Machine-learning estimates, not calculations

ML-r2SCAN+rVV10 predicts that ScGe2 (021) [Cmcm] deposited on Pd (100) [Fm-3m] has a W_sep of 3.74 J m-2.

ML-r2SCAN+rVV10 gives MoSi2 (101) [I4/mmm] deposited on ZrB2 (10-11) [P6/mmm] a W_sep of 3.16 J m-2.